Machine-learning estimates, not calculations

estimated r²SCAN+rVV10 run on film of P63/mmc LiO(0001) on P2/c InTaO4(010) finished: work of separation per unit area = 1.03 J/m²
estimated r²SCAN+rVV10 run on film of Pm-3m TbMg(110) on Pm-3m KMgH3(100) (remark: this method failed a lab check: work of separation) finished: work of separation per unit area = 0.74 J/m²
estimated r²SCAN+rVV10 run on Fm-3m Co2MnSi(110) on P4/mbm V3B2(100) finished: work of separation per unit area = 4.69 J/m²
estimated r²SCAN+rVV10 run on film of P63/mmc Zn(0001) on P-421m AgYTe2(001) (remark: this method failed a lab check: work of separation) finished: work of separation per unit area = 0.46 J/m²
estimated r²SCAN+rVV10 run on film of Pm-3m ErMg(111) on P4/mmm CuAu(101) finished: work of separation per unit area = 2.97 J/m²
estimated r²SCAN+rVV10 run on Mo2N(101)–Ag(111) interface (remark: this method has passed no lab check, and failed one on pairs that react) finished: interface separation energy = 2.09 J/m²
estimated r²SCAN+rVV10 run on film of Cmmm Ta5B6(010) on P63/m Nb3S4(10-10) finished: work of separation per unit area = 2.59 J/m²
estimated r²SCAN+rVV10 run on Pm-3m ThTe(110) on P63/mmc MoTe2(0001) (remark: this method failed a lab check: work of separation) finished: work of separation per unit area = 0.79 J/m²
estimated r²SCAN+rVV10 run on film of Cmce Ga(100) on P6/mmm MgB2(10-11) finished: work of separation per unit area = 1.8 J/m²
estimated r²SCAN+rVV10 run on film of P63mc BeO(0001)A on Fm-3m NaCl(100) finished: work of separation per unit area = 0.42 J/m²
estimated r²SCAN+rVV10 run on Ce(111) on HfGeO4(001) (scheelite structure) (remark: this method failed a lab check: a work of adhesion's change between two substrates) finished: interface separation energy = 2.78 J/m²
estimated r²SCAN+rVV10 run on P6222 TaGe2(10-11) on Pbcn W2C(010) finished: work of separation per unit area = 3.85 J/m²